Surrogate-model predictions

According to ML-hybrid DFT (HSE06), Ga on Zr's site next to N on O's site in ZrSiO4 (I41/amd) (remark: shallow levels aren't counted) has a trap depth Ec − Et (0/1-) of 4.3 eV.

According to ML-hybrid DFT (HSE06), the Sb-Na pair (Sb_Al–Na_i) in α-aluminum(III) oxide (R-3c, rhombohedral) (remark: shallow levels aren't counted) has a trap depth Ec − Et (1+/1-) of 1.76 eV.

According to estimated hybrid DFT (HSE06), the Al-B pair (Al_Sc–B_Sc) in cubic scandium sesquioxide (Ia-3, cubic) (remark: shallow levels aren't counted) has a trap depth Ec − Et (2+/1+) of 5.12 eV.

At the estimated hybrid DFT (HSE06) level, Sc on Mo's site next to interstitial Cl in 2H-MoS2 (P63/mmc) (remark: shallow levels aren't counted) shows a trap depth Ec − Et (0/1-) of 1.23 eV.

At the ML-predicted hybrid DFT (HSE06) level, the As-Sn pair (As_Ga–Sn_Ga) in zinc-blende gallium monoarsenide (F-43m, cubic) (remark: shallow levels aren't counted) shows a trap depth Ec − Et (3+/2+) of 1.19 eV.

At the ML-hybrid DFT (HSE06) level, the Be-Y pair (Be_Ga–Y_Ga) in wurtzite gallium mononitride (remark: shallow levels aren't counted) shows a trap depth Ec − Et (0/1-) of 2.63 eV.

According to ML-estimated hybrid DFT (HSE06), the As-vacancy pair (As_In–V_O) in monoclinic indium gallium zinc oxide (P2/m, monoclinic) (an ordered alloy) (remark: shallow levels aren't counted) has a trap depth Ec − Et (4+/2+) of 1.35 eV.

At the ML-predicted hybrid DFT (HSE06) level, the vacancy-Ni pair (V_Zn–Ni_i) in zinc-blende ZnSe (F-43m, cubic) (remark: shallow levels aren't counted) shows a trap depth Ec − Et (0/1-) of 1.3 eV.

At the ML-hybrid DFT (HSE06) level, the Au-Co pair (Au_Si–Co_i) in diamond cubic elemental silicon (Fd-3m, cubic) (remark: shallow levels aren't counted) shows a trap depth Ec − Et (0/1-) of 0.38 eV.